Compound, Functional, Remark, Result
FeP2(101)/Ag2O(100) junction, ML-r²SCAN+rVV10, this method failed a lab check, ideal work of separation 2.8 J m⁻²
In0.8125Al0.125Ga0.0625As/InAsP (P content 50%) on In0.8125Ga0.1875P(001), ML-HSE06 + SOC, this method failed a lab check, conduction-band offset (InAs0.5P0.5 minus In0.8125Al0.125Ga0.0625As) 0.1 eV